compound; method; remark; interlayer separation energy [J/m²]
bilayer Bi2AsSe2; ML-r²SCAN+rVV10; this method failed a lab check; 0.343
bilayer Cr2S3 (group 2); ML-r²SCAN+rVV10; this method failed a lab check; 0.346
Sc2PdS4 (2L); ML-r²SCAN+rVV10; this method failed a lab check; 0.354
LaSe3 (2L); ML-r²SCAN+rVV10; this method failed a lab check; 0.343
FeCl3 (2L); ML-r²SCAN+rVV10; this method failed a lab check; 0.192
NbI2 (2L); ML-r²SCAN+rVV10; this method failed a lab check; 0.240
CaC4N2I4Cl2 (2L); ML-r²SCAN+rVV10; this method failed a lab check; 0.192
bilayer PdSiS3; ML-r²SCAN+rVV10; this method failed a lab check; 0.282
bilayer VAl2Te3; ML-r²SCAN+rVV10; this method failed a lab check; 0.248
TaNiTe3 (2L); ML-r²SCAN+rVV10; this method failed a lab check; 0.351
bilayer AgC2N2H2O2I; ML-r²SCAN+rVV10; this method failed a lab check; 0.296
AcAuP2Se6 (2L); ML-r²SCAN+rVV10; this method failed a lab check; 0.268
Cu3Te2O6I2 (2L); ML-r²SCAN+rVV10; this method failed a lab check; 0.266
InPdTe3 (2L); ML-r²SCAN+rVV10; this method failed a lab check; 0.472
bilayer CoSe; ML-r²SCAN+rVV10; this method failed a lab check; 0.380
Ni2AsTe2 (2L); ML-r²SCAN+rVV10; this method failed a lab check; 0.379